Surrogate-model predictions

Formula, Symmetry, Case, Functional, Remark, Result
cubic diindium trioxide, -, Ca_In-Al_In, ML-HSE06, shallow levels aren't counted, double donor level (2+/+) above Ev 0.13 eV
Si2N2O, Cmc21, Te on N's site next to a vacancy of Si, ML-estimated HSE06, shallow levels aren't counted, double donor level (2+/+) above Ev 0.64 eV
HfO2, Pca21, Si on Hf's site next to W on Hf's site, estimated HSE06, shallow levels aren't counted, transition level (6-/8-) above Ev 5.94 eV
4H-SiC, P63mc, Mo on Si's site next to interstitial Fe, ML-HSE06, shallow levels aren't counted, double donor level (2+/+) above Ev 1.03 eV
ZB gallium monoarsenide, -, W_Ga-N_As, ML-estimated HSE06, shallow levels aren't counted, double donor level (2+/+) above Ev 0.09 eV
diamond cubic Si, Fd-3m, interstitial Mn next to interstitial N, ML-HSE06, shallow levels aren't counted, donor level (+/0) above Ev 0.6 eV
C, Fd-3m, Mg on C's site next to Sb on C's site, ML-predicted HSE06, shallow levels aren't counted, donor level (+/0) above Ev 3.18 eV
ZnO, -, K incorporated on the Zn sublattice next to Si incorporated on the O sublattice, ML-HSE06, shallow levels aren't counted, transition level (3+/+) above Ev 1.19 eV
CaF2, Fm-3m, Cu on Ca's site next to interstitial K, ML-predicted HSE06, shallow levels aren't counted, donor level (+/0) above Ev 3.09 eV
w-aluminium nitride, -, Zr_Al-Zn_Al, ML-predicted HSE06, shallow levels aren't counted, acceptor ionization energy (0/-) 5.08 eV
sapphire (aluminum(III) oxide), -, S_O-Ga_Al, surrogate HSE06, shallow levels aren't counted, transition level (2+/0) above Ev 1.59 eV
zinc blende ZnSe, F-43m, In_Zn-F_Se, ML-HSE06, shallow levels aren't counted, transition level (2+/0) above Ev 1.58 eV
beta-Si3N4, P63/m, Te on N's site next to interstitial Be, ML-predicted HSE06, shallow levels aren't counted, transition level (+/-) above Ev 4.4 eV
diamond-cubic Ge, Fd-3m, O on Ge's site next to interstitial Na, surrogate HSE06, shallow levels aren't counted, donor level (+/0) above Ev 0.42 eV
hexagonal La2O3, P-3m1, P on O's site next to interstitial O, estimated HSE06, shallow levels aren't counted, transition level (7+/5+) above Ev 0.5 eV
alpha-quartz SiO2, P3221, Sr on Si's site next to interstitial Na, ML-estimated HSE06, shallow levels aren't counted, double donor level (2+/+) above Ev 0.38 eV
periclase (magnesium monoxide), -, Y_Mg-Br_O, ML-predicted HSE06, shallow levels aren't counted, transition level (2+/0) above Ev 5.72 eV
β-gallium sesquioxide, C2/m, O_i-Ga_O, surrogate HSE06, shallow levels aren't counted, transition level (+/-) above Ev 3.57 eV
zinc-blende GaP, F-43m, Te on P's site next to interstitial Cu, ML-HSE06, shallow levels aren't counted, transition level (2+/0) above Ev 1.47 eV
monoclinic zirconium(IV) oxide, -, Fe_i-La_Zr, ML-predicted HSE06, shallow levels aren't counted, double acceptor level (-/2-) above Ev 5.14 eV
zinc blende aluminium arsenide, F-43m, K_Al-C_As, ML-HSE06, shallow levels aren't counted, double acceptor level (-/2-) above Ev 1.22 eV
ordered Hf0.5Zr0.5O2, Pc, "Te_O-Ca_Hf, an ordered alloy", surrogate HSE06, shallow levels aren't counted, transition level (2-/4-) above Ev 5.46 eV
zinc blende Si0.5Ge0.5, -, "Y_Ge-Mg_Si, an ordered alloy", estimated HSE06, shallow levels aren't counted, double acceptor level (-/2-) above Ev 0.94 eV
ZrSiO4, I41/amd, W on Si's site next to interstitial F, ML-HSE06, shallow levels aren't counted, donor level (+/0) above Ev 3.85 eV